Predictions of a model fitted to DFT for materials that may not exist

ML-r2SCAN+rVV10 predicts that Mg(0001) bonded to B-terminated HfB2(0001) (aluminium diboride type) (remark: this method failed a lab check) has a separation work of 3.74 J/m^2. ML-r²SCAN gives NaHf3NpFeN7 (space group P1, no. 1) an effective mass of a hole (m*h) of 8.6 mₑ.